ML-DFT (r2SCAN) predicts that a neutral selenium vacancy (V$_{Se}$) in TeSe$_{2}$ (P3m1) (μ_Se at the Se-rich limit) has a formation energy of 0.88 eV.